Estimates only: a machine-learned model predicted what each named method would give, and no value below is a calculation or measurement. Some random noise has been added.

We consider an interstitial B atom at the Si(001) face beneath a layer of Er5Si3 (Mn5Si3 type) (remark: an idealized interface), for which the ML-r2SCAN dopant segregation energy (best interface site relative to the semiconductor interior, negative if the interface is preferred) is -3.79 eV.
Applied to P substituting for Ge at the interface between PdCu and Ge(001) (remark: an idealized interface), ML-r2SCAN gives the segregation energy (minimum dopant energy over interface sites minus its energy within the semiconductor) as about -1.4 eV.
Within the ML-r2SCAN approximation, the segregation energy (energy change on moving the dopant from inside the semiconductor to its most stable interface site) for Cr at an interstitial site where Pd (fcc) meets SiGe(110) (remark: an idealized interface) takes the value about -2.7 eV.
In ML-r2SCAN, the segregation energy (final minus initial energy as the dopant leaves the semiconductor interior for the best interface site) associated with the Zn-on-Si substitution at the interface of SiGe(110) with an overlayer of TaMoN (remark: an idealized interface) is about -0.66 eV.
ML-r2SCAN predicts the interface segregation energy for P on a host lattice site at the plane of contact between amorphous In0.8Nb0.2O1.7 and Si(001) (remark: an idealized interface; a learned potential made the glass) to be about -1.2 eV.
We report the ML-r2SCAN dopant segregation energy (best interface site relative to the semiconductor interior, negative if the interface is preferred) for a single N atom replacing Si sitting between the Tl film and the Si(001) surface (remark: an idealized interface) as about -1.67 eV.
Method: ML-r2SCAN; property: segregation energy (negative when the best interface site is more stable than a site inside the semiconductor); structure: the Ni interstitial at the ScNiGa2 (relaxed from COD 1522446)/Si(001) interface (remark: an idealized interface); value: -2.2 eV.
Property: interfacial segregation energy (energy at the preferred interface site, taking the semiconductor interior as zero); system: the FeB4/Si(110) heterointerface hosting a substitutional P atom (remark: an idealized interface); ML-r2SCAN value: about -1.3 eV.
Within the ML-r2SCAN approximation, the solute segregation energy (energy with the dopant at its preferred interface site less that with it in the semiconductor) for Be occupying one Si site at the plane of contact between Rh and Si(001) (remark: an idealized interface) takes the value -1.44 eV.
Within the ML-r2SCAN approximation, the segregation energy (energy change on moving the dopant from inside the semiconductor to its most stable interface site) for the Zn_Si substitutional defect at the plane of contact between V2H and Si(001) (remark: an idealized interface) takes the value -1.50 eV.
If ML-r2SCAN is used for an extra Li atom between lattice sites at the Ge(111) face beneath a layer of Ni3Ge (remark: an idealized interface), the resulting interface segregation energy (lowest-energy interface site minus semiconductor bulk site) is -1.18 eV.
